Ti3Cd10Ni2 in F-43m | ML-r2SCAN meta-GGA | formation energy: -0.02 eV per atom
SrCa3O2(O2)2 in #129 | ML-r²SCAN+rVV10 | bulk modulus: 101 GPa
Cs2GeSe4 in #12 | ML-r²SCAN and r²SCAN+rVV10 | electronic permittivity: 4.37
amorphous Te67Si33 oxide | ML-r²SCAN+rVV10 (remark: a learned potential made the glass) | density: 4.67 g/cm³
Au(111)/rock salt-type KCl(110) interface | ML-r²SCAN+rVV10 with HSE06 band edges | electron barrier: 3.59 eV
Ba9Sr3Ge4O4 in Fddd | ML-r²SCAN+rVV10 | shear modulus: 25.0 GPa
PdCu3/GaSb(001) Schottky junction | ML-r2SCAN meta-GGA | interface energy: 0.46 J/m²
NaInSe2(10-14) [R-3m] covered by LaMg(111) [Pm-3m] | ML-r²SCAN+rVV10 (remark: this method failed a lab check) | work of separation: 1.88 J/m²